Predictions of a model fitted to DFT for real and hypothetical materials (not calculations).

With ML-r2SCAN+U and PBEsol+U, we obtain for CaCoSi2O6 (C2/c) an electronic contribution to the dielectric constant of 3.37. With ML-r²SCAN, we obtain for CNSOF₅ (Pnma, no. 62) an ε_∞ (r2SCAN) of 2.01. Calculations on Si4H6CaO6 (C2) with ML-r2SCAN+U+rVV10 and HSE06 yield an electronic contribution to the dielectric constant of 2.49. Calculations on CrScO₄Cl (C2/m, no. 12) with ML-HSE06 yield an electronic contribution to the dielectric constant of 3.64. With ML-r²SCAN, we obtain for BeCdGaSbN4 (Pc) an ε_∞ (r2SCAN) of 6.26. Calculations on Na2BiO2(AsO4) (C2/c) with ML-r2SCANh yield an electronic contribution to the dielectric constant of 3.07. With ML-r²SCAN, we obtain for GaScMg₃Rb₂Te₇ (P-1, no. 2) an electronic contribution to the dielectric constant of 5.54. Calculations on Hg₃Zn₃CaTe₆Se (Pm, no. 6) with ML-r²SCAN yield an ε_∞ (r2SCAN) of 8.7. Calculations on PdZnBi₂O₆ (R3, no. 146) with ML-HSE06 yield an electronic contribution to the dielectric constant of 7.23. Calculations on MnCs₄As₂S₈ (P-1, no. 2) with ML-r²SCAN yield an ε_∞ (r2SCAN) of 3.97. With ML-r2SCAN+U and HSE06, we obtain for AgIn₄Mn₃BaF₁₈ (Pc, no. 7) an electronic contribution to the dielectric constant of 2.66. Calculations on Sr2Fe2O5 (Fmmm) with ML-HSE06, on the structure from r2SCAN+U yield an electronic contribution to the dielectric constant of 4.38.